# A fitted model's guesses (not simulated directly)

Task: estimate the ML-DFT (r2SCAN) result for KY(PO4)F [Cm].
Answer: mh 7.4 mₑ

Task: estimate the ML-DFT (r2SCAN) result for CuO6PtSe [C2/c, no. 15].
Answer: mh 3.3 mₑ

Q: What does ML-r2SCAN+rVV10 give for K7O2ICl2 [I4/mmm]?
A: The mh is 1.80 mₑ.

Task: estimate the ML-DFT (r2SCAN) result for AgO8RuS2 [C2/m, no. 12].
Answer: mh 6.2 mₑ

Task: estimate the ML-r2SCAN+U result for AmAs4CaMn2O16 [Ima2, no. 46].
Answer: mh 8.8 mₑ

Task: estimate the ML-r2SCAN+rVV10, averaged at 300 K result for GePaO3(AsO4) [P21].
Answer: direction-averaged hole mass 4.4 mₑ

Q: What does ML-r2SCAN+rVV10 give for AlCs12F4I18Mg3Tl [P1, no. 1]?
A: The mh is 6.2 mₑ.

Task: estimate the ML-DFT (r2SCAN) result for Ba3Co2H12 [P-3m1].
Answer: mh 41 mₑ